ML estimates for possibly hypothetical materials:

Crystal, Space group, Functional, "Directionally averaged lattice thermal conductivity κl at room temperature for a monoisotopic composition (Peierls–Boltzmann equation, r2SCAN) [W/m·K]"
Zn2HgSe3, "P4_2/mnm, #136", ML-r2SCAN+rVV10, 1.32